Estimated by a model fitted to DFT

Q: What does ML-estimated r2SCAN+rVV10 give for a film of YPO₄(110) on InGaO₃(0001)?
A: The work of separation is 0.78 J/m².

Q: What does ML-estimated r2SCAN+rVV10 give for a film of Ge₂Sb₂Te₅(0001) on ZnTe(111)B?
A: The work of separation is 0.33 J/m².